Estimates for ideal, clean interfaces

compound & functional & remark & result \\
\hline
cubic TaIr$_{3}$(110)/cubic Cu$_{3}$VS$_{4}$(110) junction & estimated r2SCAN+rVV10 & this method failed a lab check: work of separation & work of separation per unit area 2.61 J m⁻² \\
D03 LaMg$_{3}$(110)/cubic LuRh$_{2}$(110) junction & estimated r2SCAN+rVV10 & - & work of separation per unit area 3.35 J m⁻² \\
fcc Pd(111)/orthorhombic TiGe$_{2}$(111) junction & estimated r2SCAN+rVV10 & - & work of separation per unit area 3.5 J m⁻² \\
α-Ga(100)/trigonal TiTe$_{2}$(0001) junction & estimated r2SCAN+rVV10 & - & work of separation per unit area 0.5 J m⁻² \\
rhombohedral CsGeI$_{3}$(11$\bar{2}$0)/tetragonal Ba$_{3}$SiO$_{5}$(112) junction & estimated r2SCAN+rVV10 & - & work of separation per unit area 0.3 J m⁻² \\
orthorhombic RuB$_{2}$(001)/β-Ta$_{2}$N(10$\bar{1}$0) junction & estimated r2SCAN+rVV10 & - & work of separation per unit area 4.05 J m⁻² \\
B2 PrMg(110)/rhombohedral KHoS$_{2}$(0001) junction & estimated r2SCAN+rVV10 & this method failed a lab check: work of separation & work of separation per unit area 0.12 J m⁻² \\
cubic Li$_{2}$Se(111)/rhombohedral InSe(0001) junction & estimated r2SCAN+rVV10 & - & work of separation per unit area 0.34 J m⁻² \\
CoAl(110) coating on Si-ended W5Si3-type W$_{5}$Si$_{3}$(110) & estimated r2SCAN+rVV10 & this method has passed no lab check, and failed one on pairs that react & interface separation energy 3.51 J m⁻² \\
Pnma CaTiO3(001) on Fd-3m MgSc2S4(110) & estimated r2SCAN+rVV10 & - & work of separation per unit area 0.9 J m⁻² \\
rhombohedral BaGeF$_{6}$(11$\bar{2}$0)/SiO$_{2}$(101) (I$\bar{4}$2d) junction & estimated r2SCAN+rVV10 & - & work of separation per unit area 0.99 J m⁻² \\
hexagonal Mo$_{2}$GaC(0001)/tetragonal Cu$_{2}$WS$_{4}$(001) junction & estimated r2SCAN+rVV10 & this method failed a lab check: work of separation & work of separation per unit area 2.18 J m⁻² \\